Estimates for ideal, clean interfaces

monoclinic HfTe3(001)/cubic BaMoO3(100) junction / ML-estimated r2SCAN+rVV10 / work of separation: 1.2 J/m²
L12 CuAu3(100)/tetragonal SnO(001) junction / ML-estimated r2SCAN+rVV10 (remark: this method failed a lab check: work of separation) / work of separation: 1.4 J/m²
Be(0001)/calcite-type CaCO3(10−14) interface / ML-estimated r2SCAN+rVV10 (remark: this method failed a lab check: a work of adhesion's change between two substrates) / work of separation: 0.7 J/m²
CsCl-type TbZn(110)/tetragonal Ni2B(211) junction / ML-estimated r2SCAN+rVV10 / work of separation: 3.4 J/m²
Fm-3m Rh(111) on P-3m1 ZrSe2(0001) / ML-estimated r2SCAN+rVV10 (remark: this method failed a lab check: work of separation) / work of separation: 1.5 J/m²
c-BN(100)/tetragonal AgInSe2(110) junction / ML-estimated r2SCAN+rVV10 / work of separation: 1 J/m²
P63/mmc Sr(0001) on Fm-3m HfO2(110) / ML-estimated r2SCAN+rVV10 (remark: this method failed a lab check: work of separation) / work of separation: 1.3 J/m²
tetragonal NbPd3(112)/cubic SrN2O6(111) junction / ML-estimated r2SCAN+rVV10 (remark: this method failed a lab check: work of separation) / work of separation: 0.7 J/m²
Ca(001)/rutile-type SnO2(101) interface / ML-estimated r2SCAN+rVV10 (remark: this method failed a lab check: a work of adhesion's change between two substrates) / work of separation: 3.4 J/m²
trigonal CaMg2Bi2(0001)/rhombohedral Ba2NF(01-12) junction / ML-estimated r2SCAN+rVV10 / work of separation: 0.7 J/m²
2H-AgAlO2(10-10)/orthorhombic OsP2(101) junction / ML-estimated r2SCAN+rVV10 / work of separation: 1.2 J/m²
Ia-3 In2O3(100) on I23 Bi12SiO20(100) / ML-estimated r2SCAN+rVV10 / work of separation: 1.4 J/m²
cubic YSb(100)/orthorhombic YF3(010) junction / ML-estimated r2SCAN+rVV10 (remark: this method failed a lab check: work of separation) / work of separation: 0.6 J/m²
P63/mmc Zr2InN(10-10) on P21/c NdCuS2(001) / ML-estimated r2SCAN+rVV10 (remark: this method failed a lab check: work of separation) / work of separation: 1.2 J/m²
P42/mnm ZnF2(110) on Pnma GeS(100) / ML-estimated r2SCAN+rVV10 / work of separation: 0.4 J/m²
hexagonal NiSb(10-11)/MAX-phase Ti2AlN(0001) junction / ML-estimated r2SCAN+rVV10 / work of separation: 3.8 J/m²
tetragonal Ca2ZnN2(001)/cubic MgTe2(100) junction / ML-estimated r2SCAN+rVV10 / work of separation: 0.5 J/m²
hexagonal Al5C3N(0001)/rhombohedral NaYS2(0001) junction / ML-estimated r2SCAN+rVV10 / work of separation: 0.4 J/m²
cubic LuRh2(110)/cubic Pd16S7(110) junction / ML-estimated r2SCAN+rVV10 / work of separation: 3.6 J/m²
F-43m ZnSe(110) on Fm-3m CaF2(110) / ML-estimated r2SCAN+rVV10 / work of separation: 0.7 J/m²
Ca(111)/tugarinovite-type WO2(100) interface / ML-estimated r2SCAN+rVV10 (remark: this method has passed no lab check, and failed one on pairs that react) / work of separation: 2.1 J/m²
P-6m2 WC(10-10) on F-43m ZnS(110) / ML-estimated r2SCAN+rVV10 (remark: this method failed a lab check: work of separation) / work of separation: 0.9 J/m²
1T'-MoTe2(001)/hexagonal GaN(10-10) junction / ML-estimated r2SCAN+rVV10 (remark: this method failed a lab check: work of separation) / work of separation: 0.5 J/m²
β′-TaRu(101)/orthorhombic Zr3AlN(021) junction / ML-estimated r2SCAN+rVV10 / work of separation: 4.2 J/m²
hexagonal MnSb(10-10)/tetragonal TaAs(101) junction / ML-estimated r2SCAN+rVV10 / work of separation: 2 J/m²
monoclinic Nb6C5(110)/trigonal SrMg2Bi2(0001) junction / ML-estimated r2SCAN+rVV10 (remark: this method failed a lab check: work of separation) / work of separation: 2 J/m²
hexagonal Mg(0001)/fcc Pt(110) junction / ML-estimated r2SCAN+rVV10 / work of separation: 4.3 J/m²
P-62m TaN(10-10) on I-42d AgGaSe2(103) / ML-estimated r2SCAN+rVV10 (remark: this method failed a lab check: work of separation) / work of separation: 2.3 J/m²
rhombohedral NaHF2(01-12)/monoclinic LaNbO4(010) junction / ML-estimated r2SCAN+rVV10 / work of separation: 0.6 J/m²
I4/mmm MoSi2(110) on I4/m Zr5Te4(100) / ML-estimated r2SCAN+rVV10 / work of separation: 1.1 J/m²
rhombohedral Bi(0001)/hexagonal CaIn2P2(0001) junction / ML-estimated r2SCAN+rVV10 (remark: this method failed a lab check: work of separation) / work of separation: 1 J/m²
tetragonal Hf2Si(001)/cubic ScAl3(100) junction / ML-estimated r2SCAN+rVV10 / work of separation: 4 J/m²